Neither calculated nor measured, every value below is a machine-learned model's estimate of what the named method would find. Some random noise has been added.

Next is the N_i defect sitting between the VN film and the Si(001) surface (remark: an idealized interface), where estimated DFT-r2SCAN puts the dopant segregation energy (positive if the dopant prefers the semiconductor interior to every interface site) at -2.57 eV.
In the case of Mo(110) deposited over a sheet density of 1.1e15 H atoms per cm² on La₂O₃(0001) (remark: not checked against measurements), the impurity-modified work of separation from estimated DFT-r2SCAN is about 0.6 J m⁻².
Entry for As at a site normally held by S directly beside a single Pd adatom in 1L-WS₂: estimated DFT-HSE06 pair dissociation energy (energy needed to split the neutral pair into isolated neutral defects) = 2.0 eV.
With estimated DFT-HSE06, the association energy for neutral pair from neutral constituents (energy cost of separating the pair) for C on Zr's site next to interstitial Ti in HfZrO4 (Pc, an ordered alloy) is about 3.9 eV.
For reference, the estimated DFT-HSE06 neutral-state binding energy for the Mo vacancy immediately neighbouring the Au adatom in 1L-MoS₂ is 2.81 eV.
The predicted work of separation for Ag(111) in contact with Ta₂O₅(100) across an interface containing S impurities at 3.7e14 cm⁻² (remark: not checked against measurements), using estimated DFT-r2SCAN, is 0.4 J m⁻².
Here the E_bind for neutral pair from neutral constituents (energy released on pairing) for the Re_{Ge}-Sb_{Ge} associate in diamond-cubic Ge is given by estimated DFT-HSE06 as 1.13 eV.
If you need the relaxed separation work (lower of the values for leaving the impurity on the film or on the substrate) for the interface between Ir(001) and TiN(001) containing H at a dose of 3.7e14 cm^-2 (remark: not checked against measurements), estimated DFT-r2SCAN gives 1.5 J m⁻².
